{"compound": "R-3m CaCN2(11-20) on P2/c InTaO4(110)", "method": "ML-r²SCAN+rVV10", "remark": "this method failed a lab check", "work of separation per unit area [J m-2]": 1.35}
{"compound": "CdCN2(11-20) [R-3m] on a Ba2ZrO4(110) [I4/mmm] substrate, coincidence cell 2", "method": "ML-r²SCAN+rVV10", "remark": "this method failed a lab check", "work of separation per unit area [J m-2]": 1.10}
{"compound": "Sb(01-15) [R-3m] on a NiAs(10-11) [P63/mmc] substrate", "method": "ML-r²SCAN+rVV10", "remark": "this method failed a lab check", "work of separation per unit area [J m-2]": 1.37}
{"compound": "Ca2SiO4(010) [Pnma] on a Th3N4(0001) [R-3m] substrate", "method": "ML-r²SCAN+rVV10", "remark": "this method failed a lab check", "work of separation per unit area [J m-2]": 1.23}
{"compound": "TbAs(100) [Fm-3m] on a HfZrO4(001) [P-1] [baddeleyite (001)] substrate", "method": "ML-r²SCAN+rVV10", "remark": "this method failed a lab check", "work of separation per unit area [J m-2]": 1.41}
{"compound": "F-43m BN(110) on F-43m LuNiSb(110)", "method": "ML-r²SCAN+rVV10", "remark": "this method failed a lab check", "work of separation per unit area [J m-2]": 1.21}
{"compound": "Ba2MgWO6(110) [Fm-3m] on a Ga2AsP(100) [P-4m2] [zincblende (110)] substrate, coincidence cell 2", "method": "ML-r²SCAN+rVV10", "remark": "this method failed a lab check", "work of separation per unit area [J m-2]": 0.94}
{"compound": "C(100) [Fd-3m] on an YNi2(100) [Fd-3m] substrate", "method": "ML-r²SCAN+rVV10", "remark": "this method failed a lab check", "work of separation per unit area [J m-2]": 4.63}